Estimated by a model fitted to DFT

wurtzite AlN, Sr-on-Al substitution next to an Al-site vacancy by surrogate DFT-HSE06 => E<sub>b</sub> (positive = bound) for Sr<sub>Al</sub>′ + V<sub>Al</sub>′′ -> (Sr<sub>Al</sub>–V<sub>Al</sub>)′′′ 0.07 eV
monoclinic Ga<sub>2</sub>O<sub>3</sub>, C-on-O substitution next to an I-on-O substitution by ML-DFT-HSE06 => E<sub>b</sub> (positive = bound) for C<sub>O</sub>′′ + I<sub>O</sub><sup>•</sup> -> (C<sub>O</sub>–I<sub>O</sub>)′ 1.37 eV
zinc-blende GaAs, Be-on-Ga substitution next to a Cl-on-As substitution by estimated DFT-HSE06 => E<sub>b</sub> (positive = bound) for neutral pair from neutral constituents 1.67 eV
monoclinic ZrO<sub>2</sub> (space group P2<sub>1</sub>/c, #14), In-on-Zr substitution next to a Ti-on-Zr substitution by ML-estimated DFT-HSE06 => E<sub>b</sub> (positive = bound) for In<sub>Zr</sub>′ + Ti<sub>Zr</sub><sup>×</sup> -> (In<sub>Zr</sub>–Ti<sub>Zr</sub>)′ 0.14 eV
wurtzite GaN, Sc-on-Ga substitution next to a Sr-on-Ga substitution by ML-DFT-HSE06 => E<sub>b</sub> (positive = bound) for E<sub>F</sub> = E<sub>v</sub> + E<sub>g</sub>/2 0.01 eV
α-quartz SiO<sub>2</sub> (space group P3<sub>2</sub>21, #154), S-on-O substitution next to interstitial Cr by ML-predicted DFT-HSE06 => E<sub>b</sub> (positive = bound) for S<sub>O</sub><sup>×</sup> + Cr<sub>i</sub>′ -> (S<sub>O</sub>–Cr<sub>i</sub>)′ 0.66 eV
theta-Al<sub>2</sub>O<sub>3</sub>, Be-on-Al substitution next to a Ge-on-Al substitution by estimated DFT-HSE06 => E<sub>b</sub> (positive = bound) for Be<sub>Al</sub>′ + Ge<sub>Al</sub><sup>•</sup> -> (Be<sub>Al</sub>–Ge<sub>Al</sub>)<sup>×</sup> 0.61 eV
diamond-cubic Ge (space group Fd-3m), Au on Ge's site next to Si on Ge's site by ML-predicted DFT-HSE06 => E<sub>b</sub> (positive = bound) for Au<sub>Ge</sub><sup>×</sup> + Si<sub>Ge</sub><sup>×</sup> -> (Au<sub>Ge</sub>–Si<sub>Ge</sub>)<sup>×</sup> -0.03 eV
hexagonal La<sub>2</sub>O<sub>3</sub> (space group P-3m1, #164), C-on-La substitution next to interstitial Cu by estimated DFT-HSE06 => E<sub>b</sub> (positive = bound) for neutral pair from neutral constituents 3.12 eV
HfO2 (space group Pca21), Y on Hf's site next to a vacancy of Hf by ML-DFT-HSE06 => E<sub>b</sub> (positive = bound) for Y<sub>Hf</sub>′ + V<sub>Hf</sub>′′ -> (Y<sub>Hf</sub>–V<sub>Hf</sub>)′′′ -0.05 eV
Si-I, interstitial Cu next to interstitial Mn by ML-estimated DFT-HSE06 => E<sub>b</sub> (positive = bound) for Cu<sub>i</sub><sup>×</sup> + Mn<sub>i</sub><sup>×</sup> -> (Cu<sub>i</sub>–Mn<sub>i</sub>)<sup>×</sup> 0.87 eV
cubic C (space group Fd-3m, #227), substitutional Al impurity next to interstitial Cr by ML-predicted DFT-HSE06 => E<sub>b</sub> (positive = bound) for Al<sub>C</sub>′ + Cr<sub>i</sub><sup>•</sup> -> (Al<sub>C</sub>–Cr<sub>i</sub>)<sup>×</sup> 1.91 eV
2H-MoS<sub>2</sub> (space group P6<sub>3</sub>/mmc, #194), P-on-S substitution next to interstitial Cl by ML-estimated DFT-HSE06 => E<sub>b</sub> (positive = bound) for P<sub>S</sub>′ + Cl<sub>i</sub><sup>•</sup> -> (P<sub>S</sub>–Cl<sub>i</sub>)<sup>×</sup> 1.1 eV
Si2N2O (space group Cmc21), N on O's site next to S on N's site by ML-estimated DFT-HSE06 => E<sub>b</sub> (positive = bound) for N<sub>O</sub>′ + S<sub>N</sub><sup>•</sup> -> (N<sub>O</sub>–S<sub>N</sub>)<sup>×</sup> 0.83 eV
cubic Sc2O3 (space group Ia-3), Mg on Sc's site next to a vacancy of Sc by surrogate DFT-HSE06 => E<sub>b</sub> (positive = bound) for neutral pair from neutral constituents 1.06 eV
wurtzite ZnO (space group P6<sub>3</sub>mc, #186), As-on-O substitution next to an O-site vacancy by estimated DFT-HSE06 => E<sub>b</sub> (positive = bound) for As<sub>O</sub><sup>•</sup> + V<sub>O</sub><sup>••</sup> -> (As<sub>O</sub>–V<sub>O</sub>)<sup>•••</sup> -0.21 eV